Estimated by a model fitted to DFT

Formula & Space group & Case & Theory & Migration barrier [eV] \\
\hline
Al$_{2}$O$_{3}$ & R-3c & diffusion of the P$_{\mathrm{O}}$-V$_{\mathrm{O}}$ complex, corundum, 1+ charge state & ML-predicted DFT-r2SCAN & 2.68 \\